Approximate values from a learned model for known or invented materials (not simulated directly)

We ran ML-r²SCAN+U on SrCaFeF7 (P21/c) and found that its second-order elastic constant C11 is 102 GPa.

We ran ML-r2SCAN on tetragonal Ca₂Li₂O₁₀Ta₃ (I4/mmm) and found that its second-order elastic constant C11 is 312 GPa.

When hexagonal HgLaPd (P-62m) is calculated with ML-r2SCAN, the second-order elastic constant C11 is 112 GPa.

We ran ML-r²SCAN+rVV10 on tetragonal Cl₆PoRb₂ (I4/m) and found that its second-order elastic constant C11 is 26 GPa.

When Y3Ta2Pd (P4/mmm) is calculated with ML-r2SCAN, the second-order elastic constant C11 is 132 GPa.

We ran ML-r2SCAN on trigonal HfSb₂Y (P3m1) and found that its second-order elastic constant C11 is 123 GPa.

When SnGeC (P-1) is calculated with ML-r2SCAN, the second-order elastic constant C11 is 131 GPa.

We ran ML-r2SCAN on Sc12Rh6Au (Im-3) and found that its second-order elastic constant C11 is 136 GPa.

We ran ML-r²SCAN+U on monoclinic Cl₆Cu₂Ni (C2/m) and found that its second-order elastic constant C11 is 49 GPa.

When cubic Hf₃MoN (Pm-3m) is calculated with ML-r2SCAN, the second-order elastic constant C11 is 323 GPa.

When trigonal B₃F₃Mg₆N₂P₄ (P3m1) is calculated with ML-r2SCAN, the second-order elastic constant C11 is 235 GPa.

We ran ML-r2SCAN on Mg12CuIn3 (Amm2) and found that its second-order elastic constant C11 is 74 GPa.